Estimates, from a fitted model

For each compound: ML-estimated elastic constant C11 [GPa]; ML-estimated linear coefficient of thermal expansion [10⁻⁶/K]; ML-estimated melting point [K]
ScPbBrO$_2$ 117 12 1500
Rb0.04Cs0.96CaF3 99 25 1300
Tl2S3 38.5 21 660
La$_{0.6}$Gd$_{0.4}$Sb$_2$Au$_{0.991}$ 124 15 1400
Na$_2$TePdBr$_6$Cl$_2$ 19.6 32 540
PrSi$_2$Ir$_2$ 295 9 2400
cobalt zinc oxide Co$_3$Zn$_3$O 238 14 1200
lanthanum potassium cadmium iodide La$_2$K$_3$Cd$_3$I$_{15}$ 23.3 29 720